These calculated values have been blurred a little, so none is exact

- HZO (space group Pc, monoclinic), Mg_Hf–Ti_Hf pair, ordered alloy: approximate HSE06 hybrid DFT (-2/-3) defect level above the top of the valence band 4.11 eV
- wurtzite zinc(II) oxide, F_O–N_O pair: approximate HSE06 hybrid DFT (+1/0) defect level above the top of the valence band 0.6 eV
- diamond-cubic Ge (space group Fd-3m), Ge vacancy: approximate HSE06 hybrid DFT (remark: at or just beyond a band edge in HSE06) (+1/0) defect level above the top of the valence band -0.04 eV
- 4H-silicon carbide, point defect C_i: approximate HSE06 hybrid DFT (0/-1) defect level above the top of the valence band 2.5 eV
- hexagonal lanthanum(III) oxide (space group P-3m1, trigonal), Al_La–Y_La pair: approximate HSE06 hybrid DFT (0/-1) defect level above the top of the valence band 5.33 eV
- h-boron nitride (space group P6_3/mmc, hexagonal), Al_B–N_B pair: approximate HSE06 hybrid DFT (remark: some electrons of Al_B–N_B(-2) may be the host's own; the host may rearrange around Al_B–N_B(-2)) (0/-2) defect level above the top of the valence band 4.68 eV
- beta-silicon nitride, Al_Si–O_i pair: approximate HSE06 hybrid DFT (remark: the host may rearrange around Al_Si–O_i(-3)) (-1/-3) defect level above the top of the valence band 3.26 eV
- w-aluminum nitride, Be_Al–Zr_Al pair: approximate HSE06 hybrid DFT (+1/0) defect level above the top of the valence band 0.34 eV
- zinc blende gallium(III) arsenide (space group F-43m, cubic), As_Ga–Ga_As pair: approximate HSE06 hybrid DFT (0/-2) defect level above the top of the valence band 1.3 eV
- quartz (silicon dioxide) (space group P3_221, trigonal), F_O–Sn_Si pair: approximate HSE06 hybrid DFT (+1/0) defect level above the top of the valence band 3.73 eV
- monoclinic HfO2 (space group P21/c), Nb on Hf's site next to Sc on Hf's site: approximate HSE06 hybrid DFT (+1/0) defect level above the top of the valence band 0.19 eV
- theta-aluminium oxide, Mg_Al–N_O pair: approximate HSE06 hybrid DFT (remark: Mg_Al–N_O(+3) has rearranged away from the named sites; the host may rearrange around Mg_Al–N_O(+3)) (+3/+2) defect level above the top of the valence band 0.2 eV
- monoclinic ZrO2 (space group P21/c), Si on Zr's site: approximate HSE06 hybrid DFT (0/-1) defect level above the top of the valence band 4.05 eV
- rhombohedral perovskite lanthanum aluminum oxide, Sr_La–V_La pair: approximate HSE06 hybrid DFT (remark: Sr_La–v_La(+1) has rearranged away from the named sites; the host may rearrange around Sr_La–v_La(+1); a lower state of Sr_La–v_La(+1) may be missing; Sr_La–v_La(0) has rearranged away from the named sites; the host may rearrange around Sr_La–v_La(0)) (+1/0) defect level above the top of the valence band 0.45 eV
- diamond cubic silicon (space group Fd-3m, cubic), In_Si–Sn_Si pair: approximate HSE06 hybrid DFT (remark: at or just beyond a band edge in HSE06) (+1/0) defect level above the top of the valence band 0.04 eV
- magnesia (space group Fm-3m, cubic), N_O–V_Mg pair: approximate HSE06 hybrid DFT (remark: N_O–v_Mg(+3) can rearrange into a lower defect; N_O–v_Mg can rearrange into a lower defect) (+3/+1) defect level above the top of the valence band 0.84 eV
- bixbyite indium sesquioxide (space group Ia-3, cubic), Zn_In–Zn_In pair: approximate HSE06 hybrid DFT (0/-2) defect level above the top of the valence band 2.01 eV
- β-Ga2O3 (space group C2/m), In on Ga's site next to Mg on Ga's site: approximate HSE06 hybrid DFT (0/-1) defect level above the top of the valence band 0.48 eV
- C (space group Fd-3m), Sn on C's site next to interstitial C: approximate HSE06 hybrid DFT (remark: Sn_C–C_i(+2) may not be converged; Sn_C–C_i(+1) may not be converged; at or just beyond a band edge in HSE06) (+2/+1) defect level above the top of the valence band 0.41 eV
- IGZO (space group P2/m, monoclinic), W_In–V_Ga pair, ordered alloy: approximate HSE06 hybrid DFT (remark: W_In–v_Ga(0) can rearrange into a lower defect; W_In–v_Ga can rearrange into a lower defect) (+1/0) defect level above the top of the valence band 1.24 eV
- Si2N2O (space group Cmc21), B on Si's site next to P on Si's site: approximate HSE06 hybrid DFT (remark: some electrons of B_Si–P_Si(-4) may be the host's own; B_Si–P_Si(-4) may not be converged; the host may rearrange around B_Si–P_Si(-4)) (-2/-4) defect level above the top of the valence band 6.65 eV
- cubic scandium(III) oxide (space group Ia-3, cubic), Al_Sc–V_O pair: approximate HSE06 hybrid DFT (+1/0) defect level above the top of the valence band 4.77 eV
- hafnon (hafnium orthosilicate), point defect Si_Hf: approximate HSE06 hybrid DFT (+1/0) defect level above the top of the valence band 0.56 eV
- tetragonal stannous oxide, Ga_Sn–Ga_Sn pair: approximate HSE06 hybrid DFT (+2/0) defect level above the top of the valence band -0.01 eV